Estimates, from a fitted model

For each compound: ML-estimated elastic constant C44 [GPa]; ML-estimated shear modulus [gigapascals]; ML-estimated Debye temperature θ_D [kelvins]; ML-estimated enthalpy of formation [eV/at.]
BaSmCoO4, 59, 60, 369, -2.8
SiAg (Pm-3m, No. 221), 36.1, 35.1, 287, 0.16
Hf6N, 67, 70, 245, -0.65
Ca3CuPd3F20, 24.9, 16.3, 271, -2.4
NaLa0.3Nd0.7O2, 41.4, 45.4, 385, -2.9
AuI3 (P63/m, No. 176), 7.2, 6.6, 103, -0.06
K2SBr6, 9.4, 7.8, 150, -0.9
NaGe3BH10, 6.2, 8.1, 265, -0.03
Mn2.43Fe0.47Ca0.03Sr0.09Al1.98Si3O12, 96, 97, 724, -2.9
Mn0.8Ni0.2, 108, 71, 409, -0.11
SmCo2B2C, 58, 84, 482, -0.47